Surrogate-model predictions for real and hypothetical materials (not first-principles results)

According to ML-r2SCAN meta-GGA, V2ZnSi3 (P63/mmc) has a predicted band gap of 0.00 eV.
According to ML-r2SCAN meta-GGA, Zr2PdIn (P4/mmm) has an ωp of 4.50 eV.
According to ML-r²SCAN+rVV10, Mn2Bi3Ir2Rh2I2Br12 (No. 107) has a shear modulus of elasticity of 12.3 GPa.
According to ML-r2SCAN meta-GGA, BeZnGe2Sb4 (No. 82) (temperature: 300) has a direction-averaged phonon thermal conductivity of the isotopically pure crystal at room temperature from the Boltzmann transport equation with r2SCAN of 25.6 W/m-K.
At the ML-r2SCAN meta-GGA level, a (101)-oriented MnSc surface (No. 123) shows a γ_surf of 1.38 J m⁻².
At the ML-r²SCAN and HSE06 level, Sr6FeN5 (No. 193) shows a total (electronic + ionic) dielectric constant of 15.2.
According to ML-r2SCAN meta-GGA, the (001) surface of TiTaW3Hg (P4/nmm) has a work function φ of 4.37 eV.
At the ML-RPBE level, the (001) surface of W3ReC4 (Pmm2) shows a ΔE_ads(OH) at the RPBE level of -0.52 eV.
At the ML-r²SCAN+rVV10 with HSE06 band edges level, the Tl(0001)/1L-GaTe contact (remark: this method failed a lab check) shows a Schottky barrier to the conduction band of 0.34 eV.
According to ML-r2SCAN meta-GGA, a dilute solid solution of gallium in α-Cr has a dissolution energy from the elemental solute of -0.15 eV.
At the ML-r²SCANh level, Ag15Bi14Sb2RhO32 (P-1) shows a ΔEf of -0.88 eV atom⁻¹.
According to ML-r²SCAN+rVV10 with HSE06 band edges, Ru(0001) on YAlO3(001) (orthorhombic perovskite structure) has a Schottky barrier to the conduction band of 3.54 eV.